# Properties predicted by machine learning for possibly hypothetical materials

Within ML-PBEsol + spin-orbit coupling, Ti3H [Pm-3n] is found to have a resistivity ρ at 300 K of 71 μΩ·cm. InGaSeS [P2_1] was studied in ML-HSE, where its ion-clamped dielectric constant equals 7.05. The (1-10) surface of La4Sc8CdSiS10 [P-1] was studied in ML-r²SCAN, where its vacuum work function equals 2.72 eV. Within ML-r2SCAN with HSE06's shift, amorphous Ti81Tb19 oxynitride with 38% N (remark: a learned potential made the glass; this method failed a lab check) is found to have an estimated band gap energy by the Tauc method of 3.13 eV.